Machine-learning estimates, not calculations

## wurtzite GaN (P63mc), nearest-neighbour pair of a single O interstitial and Zr at a site normally held by Ga
ML-estimated HSE06 results
complex binding energy with E_F at the valence band's top: 0.22 eV

## polar orthorhombic HfO2, 1NN complex of substitutional Nb on the Hf site with Y at a site normally held by Hf
ML-predicted HSE06 results
energy lowering upon pairing, Nb_Hf(+1) + Y_Hf(-1) → Nb_Hf–Y_Hf(0): 0.28 eV

## bixbyite In2O3, Sc substituting for In next to an O atom at an interstitial site
estimated HSE06 results
energy released by the reaction Sc_In(0) + O_i(-2) → Sc_In–O_i(-2): 0.32 eV

## sapphire (Al2O3), Mn atom at an interstitial site beside a vacant O site
estimated HSE06 results
binding energy (attraction positive) for v_O(0) + Mn_i(+1) → v_O–Mn_i(+1): 1.86 eV

## alpha-quartz SiO2 (P3221), I occupying one O site in the first coordination shell of one Te atom in place of a host O atom
ML-estimated HSE06 results
binding energy of the 0 complex: 0.73 eV

## monoclinic ZrO2, S_O-N_i pair
ML-predicted HSE06 results
binding energy (positive if they attract) (between neutral defects): 0.51 eV

## rock-salt MgO, La_Mg-V_O complex
surrogate HSE06 results
binding energy (positive if they attract) (La_Mg(+1) + v_O(+1) → La_Mg–v_O(+2)): -0.14 eV

## zinc-blende GaAs, complex of Li on the Ga site and Mg substituting for Ga
ML-estimated HSE06 results
binding energy, neutral complex from neutral partners: 0.28 eV

## rutile GeO2, vacancy left by a missing Ge atom in the first coordination shell of Nb at a site normally held by Ge
ML-HSE06 results
binding energy (positive if they attract) (Nb_Ge(+1) + v_Ge(-4) → Nb_Ge–v_Ge(-3)): 2.59 eV

## Hf0.5Zr0.5O2 in hafnia's polar orthorhombic form, with Hf and Zr in alternate (001) planes, 1NN complex of Ge substituting for Zr with the Mg-on-Hf substitution
estimated HSE06 results
binding energy (positive if they attract) (Ge_Zr(0) + Mg_Hf(0) → Ge_Zr–Mg_Hf(0)): 0.79 eV

## zinc-blende InP, Ge atom occupying an In site paired with O at a P site
ML-predicted HSE06 results
binding energy with pair and constituents neutral: 0.91 eV

## silicon, Co_i-Cu_i complex
ML-estimated HSE06 results
neutral-state association energy: 0.64 eV